These calculated values have been blurred a little, so none is exact

Formula	Symmetry	Case	Theory	Remark	Result
4H-SiC	P63mc	S on C's site next to interstitial C	approximate HSE06 hybrid DFT	S_C–C_i(0) has rearranged away from the named sites	transition level below conduction band (+1/0) 1.83 eV
wurtzite aluminum nitride	No. 186	Si–Be defect pair (Si_Al–Be_Al)	approximate HSE06 hybrid DFT	-	binding energy (positive if they attract) (between neutral defects) 5.25 eV